ML-DFT-r2SCAN predicts that monoclinic RbYHgO₃ in P2₁/m has a me* of 0.85 m_0.

ML-r2SCAN+rVV10 predicts that BeCoSbS2 in Pca21 has a me* of 1.69 m_0.

ML-r2SCAN+rVV10 gives monoclinic Cs₂Al₃CdCu₃Br₁₉ in C2/c a me* of 18.0 m_0.

ML-r2SCAN+rVV10 predicts that AlNbMoO7 in C2/m has a me* of 1.96 m_0.

ML-DFT-r2SCAN predicts that monoclinic C₁₂H₁₉O₄P in P2₁ has a me* of 7.9 m_0.

ML-r2SCAN+rVV10 predicts that monoclinic C₈H₉N₃As in P2₁ has a me* of 4.8 m_0.

ML-DFT-r2SCAN gives K2Ba(WO4)2 in R-3m a me* of 1.86 m_0.

ML-DFT-r2SCAN gives FrNbF6 in R-3 a me* of 33 m_0.

ML-DFT-r2SCAN predicts that monoclinic Mg₁₆Ti₇SnO₃₂ in C2 has a me* of 10.8 m_0.

ML-r2SCAN+U gives rhombohedral ZnMnIn₂O₆ in R3̄m a me* of 1.31 m_0.

ML-DFT-r2SCAN predicts that triclinic Ca₆Cd₆H₄BrN₆Cl in P1̄ has a me* of 0.33 m_0.

ML-DFT-r2SCAN gives PtAs2 in Pnnm a me* of 0.222 m_0.

ML-DFT-r2SCAN gives orthorhombic Ba₂V₂TeO₁₀ in Pbca a me* of 8.3 m_0.

ML-DFT-r2SCAN gives monoclinic Na₂ZnSeS₂ in C2/m a me* of 0.38 m_0.

ML-HSE06 with spin-orbit coupling where it matters, over all directions gives orthorhombic BaPtTiO₅ in P2₁2₁2₁ (carriers: electrons) a me* of 2.07 m_0.

ML-DFT-r2SCAN predicts that cubic NaRhS₂ in P2₁3 has a me* of 1.31 m_0.